These calculated values have been blurred a little, so none is exact.

Turning to SrZr0.25Ti0.75O3/Ba0.5Pb0.5HfO3 on PrScO3(001) (remark: this method failed a lab check: barrier for electrons), the approximate dielectric-dependent hybrid+SOC E_c(Ba0.5Pb0.5HfO3) - E_c(SrZr0.25Ti0.75O3) amounts to about 0.61 eV.
Approximate HSE06+SOC E_c(GaAs) - E_c(In0.6875Ga0.3125As0.125P0.875) for the junction between In0.6875Ga0.3125As0.125P0.875 and GaAs grown on GaAs(001): 0.0 eV.
Within the approximate dielectric-dependent hybrid+SOC approximation, the E_c(LaGaO3) - E_c(LaGa0.5In0.5O3) for LaGa0.5In0.5O3/LaGaO3 on SrTiO3(001) (remark: this method failed a lab check: barrier for electrons) takes the value 0.0 eV.
With approximate HSE06+SOC, the E_c(CdS) - E_c(Hg0.3125Cd0.6875S) for the junction between Cd0.6875Hg0.3125S and CdS grown on CdS(110) is about 0.39 eV.
If you need the E_c(Zn0.9375Cd0.0625Se) - E_c(Zn0.625Cd0.375S0.5Se0.5) for the junction between Zn0.625Cd0.375S0.5Se0.5 and Cd0.0625Zn0.9375Se grown on GaAs(001), approximate HSE06+SOC gives 0.0 eV.
The approximate HSE06+SOC E_c(AlN) - E_c(GaN) for the junction between GaN and AlN grown on AlN(0001) is 1.5 eV.
For the junction between Hg0.0625Mg0.9375S0.1875Te0.8125 and Zn0.5Hg0.5Te grown on Hg0.5Zn0.5Te(001), the E_c(Hg0.5Zn0.5Te) - E_c(Hg0.0625Mg0.9375S0.1875Te0.8125) at the approximate HSE06+SOC level of theory is -1.00 eV.
